Estimates, from a fitted model

Columns: ML-estimated energy gap [electron-volts]; ML-estimated volume modulus [gigapascals]; ML-estimated enthalpy of formation [eV/atom]; ML-estimated characteristic Debye temperature [K]; ML-estimated static dielectric constant
Sn₀.₀₃Pb₀.₉₇S: 0.40 53 -0.50 193 230
CsSrPS₄ (Pnma, No. 62): 3.90 21 -1.4 199 9.1
LiClO₃ (lithium chlorate): 8.09 27 -0.78 352 5.7
LaSi₂.₉₁C₀.₀₉N₅: 4.65 160 -1.4 649 13.3
ordered Zn₀.₂₅Cd₀.₂₅Hg₀.₅Se: 0.74 53 -0.49 173 15.5
SrSiPbS4: 2.67 39 -1.2 236 25.3
La0.25Fe0.75PSe3: 1.40 35 -0.54 197 11.5
RbAg2Br3: 3.33 14 -1.0 115 7.3
NaMnSe₄: 1.52 27 -0.64 188 11.9
WTe0.14Se1.86: 1.51 53 -0.58 230 13.0
Ba₀.₈₇Sr₀.₁₃O: 4.13 76 -2.9 291 43.5
Hg7.5As4I0.02Br5.98: 1.69 26 -0.36 129 18.6
MnGa₂SnS₅: 2.29 39 -0.8 259 13.5
Zn₁.₉V₁.₁O₄: 1.87 150 -2.1 464 16.1
K₃WClO₄: 5.14 26 -2.3 224 6.1
LiSrAlN₂: 3.34 110 -1.1 573 19.1
SrAg₂SnSe₄ (Ama2, No. 40): 1.28 36 -0.77 165 13.5
Rb₄CdBi₂Cl₁₂: 3.14 20 -1.6 164 12.1
KMn₂H₄Cl₃O₈: 2.45 20 -1.2 278 6.1
Zn₀.₅Mg₀.₅InAsTe: 1.34 49 -0.52 224 11.7
CsAgSnS3: 2.32 20 -0.75 162 9.4
In0.84Ni0.16TaO4: 4.33 200 -2.6 442 24.2
CsMgF₃ (caesium magnesium fluoride): 10.45 44 -3.6 324 7.2
HgFe₂S₄: 0.80 43 -0.47 219 16.4